| Crystal | Symmetry | Method | Ratio of bulk modulus to shear modulus |
|---|---|---|---|
| Y4Sc2Ta4B3Pt3 | #25 | ML-r²SCAN | 2.12 |
| Ca2Ag2In3Ga | Cm | ML-r²SCAN | 1.77 |
| LiGa(AsO4)(OH) | P-1 | ML-r²SCAN+U | 1.66 |
| Rb8Li8Mg7VO16 | #1 | ML-r²SCAN | 1.90 |